Values estimated by a neural network for real and hypothetical materials.

| Compound | Functional | Remark | Formation energy per atom (ΔE_f) [eV/atom] |
|---|---|---|---|
| amorphous As27Te57Se16 | ML-r²SCAN+D3 | a learned potential made the glass | 0.1 |
| amorphous Sb36Ga17Te41S6 | ML-r²SCAN+D3 | a learned potential made the glass | -0.1 |
| melt-quenched amorphous (SrO)0.438(SiO2)0.438(Ta2O5)0.124 | ML-DFT-r2SCAN | a learned potential made the glass | -3.1 |
| amorphous Ga78Sc14Al8 oxide | ML-DFT-r2SCAN | a learned potential made the glass | -2.5 |
| melt-quenched amorphous (SiO2)0.864(Ta2O5)0.136 | ML-DFT-r2SCAN | a learned potential made the glass | -2.9 |
| melt-quenched amorphous (Al2O3)0.542(SiO2)0.333(Ta2O5)0.125 | ML-DFT-r2SCAN | a learned potential made the glass | -3.0 |
| amorphous La65Mg25Se10 oxide | ML-DFT-r2SCAN | a learned potential made the glass | -3.2 |
| melt-quenched amorphous Si0.67Ti0.22Ta0.11O1.071N0.656 | ML-DFT-r2SCAN | a learned potential made the glass | -2.2 |